Estimated by a model fitted to DFT

According to ML-predicted HSE06, the (S_O + C_Hf) complex in monoclinic HfO2 [P2_1/c] has a complex binding energy for C_Hf⁰ + S_O⁰ ⇌ (C_Hf-S_O)⁰ (isolated defects minus complex) of 2.68 eV. According to surrogate HSE06, the (V_P + K_In) complex in InP (remark: shallow levels aren't counted) has a (+/-) defect level above the top of the valence band of 0.76 eV. According to ML-estimated HSE06, the (Mn_i + Ba_Ga) complex in GaN has a complex binding energy for Ba_Ga⁻ + Mn_i⁰ ⇌ (Ba_Ga-Mn_i)⁻ (isolated defects minus complex) of 0.31 eV. According to estimated r2SCAN, diffusion of silicon-site hafnium via silicon vacancies in Si (net charge 0) has a migration barrier of 2.38 eV. According to ML-HSE06, the (Li_i + H_i) complex in AlN (remark: shallow levels aren't counted) has a (2+/0) defect level above the top of the valence band of 2.59 eV. According to ML-estimated HSE06, Ti_i migration in cuprite Cu2O [Pn-3m] (triply positive) has a migration barrier of 0.69 eV. At the ML-estimated HSE06 level, the (Ti_Sc + F_O) complex in C-type Sc2O3 (remark: shallow levels aren't counted) shows a (2+/+) defect level above the top of the valence band of 3.63 eV. At the ML-estimated r2SCAN level, H_i migration in ZnTe (singly negative) shows a migration barrier of 0.84 eV. At the ML-predicted HSE06 level, the (B_Y + As_O) complex in cubic Y2O3 shows a complex binding energy for As_O⁵⁺ + B_Y⁰ ⇌ (As_O-B_Y)⁵⁺ (isolated defects minus complex) of 3.3 eV. At the estimated HSE06 level, the (Si_Al + Be_La) complex in rhombohedral LaAlO3 (remark: shallow levels aren't counted) shows a (+/0) defect level above the top of the valence band of 0.55 eV. At the ML-HSE06 level, the (Be_i + W_C) complex in cubic diamond (C) shows a complex binding energy for W_C²⁺ + Be_i⁺ ⇌ (W_C-Be_i)³⁺ (isolated defects minus complex) of -1.41 eV. According to ML-estimated HSE06, the (H_i + Hf_B) complex in hexagonal BN has a complex binding energy for Hf_B⁰ + H_i⁻ ⇌ (Hf_B-H_i)⁻ (isolated defects minus complex) of 1.31 eV. At the surrogate r2SCAN level, Mo migration by the interstitial mechanism in BAs [F-43m] (zinc-blende, charge +2) shows a migration barrier of 2.35 eV. According to ML-estimated r2SCAN, Au migration by the interstitial mechanism in SiC [F-43m] (3C, charge -1) has a migration barrier of 1.76 eV. At the ML-predicted HSE06 level, the (K_i + Zn_Ga) complex in GaP shows a complex binding energy for neutral defects (isolated defects minus complex) of 2.74 eV. According to ML-r2SCAN, Co_i migration in θ-Al2O3 [C2/m] (singly positive) has a migration barrier of 0.28 eV. According to estimated HSE06, the (V_O + C_O) complex in MgO (remark: shallow levels aren't counted) has a (+/0) defect level above the top of the valence band of 3.15 eV. According to surrogate HSE06, F on O's site next to K on Ga's site in β-Ga2O3 [C2/m] has a complex binding energy for Fermi energy at mid-gap (isolated defects minus complex) of 1.69 eV. According to ML-HSE06, the (Na_i + Ge_Si) complex in β-Si3N4 has a complex binding energy for Ge_Si²⁻ + Na_i⁻ ⇌ (Ge_Si-Na_i)³⁻ (isolated defects minus complex) of 0.23 eV. According to estimated r2SCAN, In migration by the interstitial mechanism in BeO [P63mc] (wurtzite, charge +1) has a migration barrier of 1.01 eV. At the ML-predicted HSE06 level, the (K_i + V_O) complex in InGaZnO4 [P2/m] (an ordered alloy) shows a complex binding energy for V_O²⁺ + K_i⁺ ⇌ (V_O-K_i)³⁺ (isolated defects minus complex) of -0.47 eV. According to ML-predicted HSE06, Bi on Ge's site next to interstitial Li in diamond-cubic Ge [Fd-3m] has a complex binding energy for neutral defects (isolated defects minus complex) of 0.06 eV. At the ML-predicted HSE06 level, the (Mn_i + V_Hf) complex in ordered Hf0.5Zr0.5O2 [Pc] (an ordered alloy) shows a complex binding energy for V_Hf⁻ + Mn_i³⁺ ⇌ (V_Hf-Mn_i)²⁺ (isolated defects minus complex) of 4.75 eV. According to ML-HSE06, the (Ge_Ga + Cu_Ga) complex in GaAs has a complex binding energy for Cu_Ga²⁻ + Ge_Ga⁺ ⇌ (Cu_Ga-Ge_Ga)⁻ (isolated defects minus complex) of 0.58 eV. At the ML-estimated HSE06 level, the (Si_La + Mg_La) complex in hexagonal La2O3 [P-3m1] shows a complex binding energy for Mg_La⁺ + Si_La⁺ ⇌ (Mg_La-Si_La)²⁺ (isolated defects minus complex) of 0.57 eV. At the surrogate HSE06 level, the (Sc_Zr + In_Zr) complex in monoclinic ZrO2 [P2_1/c] shows a complex binding energy for Fermi energy at the conduction band edge (isolated defects minus complex) of -0.14 eV. According to surrogate r2SCAN, Si_i migration in AlAs (net charge 0) has a migration barrier of 0.98 eV. At the ML-estimated HSE06 level, the (W_Ti + Mn_Ti) complex in rutile TiO2 [P4_2/mnm] (remark: shallow levels aren't counted) shows an acceptor ionization energy (0/-) of 3.19 eV. At the surrogate r2SCAN level, B_i migration in α-quartz GeO2 [P3_121] (singly positive) shows a migration barrier of 1.48 eV. At the ML-estimated HSE06 level, the (V_Zr + V_Zr) complex in ZrSiO4 [I4_1/amd] shows a complex binding energy for V_Zr⁴⁻ + V_Zr⁴⁻ ⇌ (V_Zr-V_Zr)⁸⁻ (isolated defects minus complex) of -2.66 eV. According to ML-HSE06, the (Si_Zn + As_O) complex in ZnO has a complex binding energy for neutral defects (isolated defects minus complex) of 2.47 eV. According to ML-r2SCAN, diffusion of silicon-site bromine via silicon vacancies in orthorhombic NiSi [Pnma] has a migration barrier of 1.61 eV.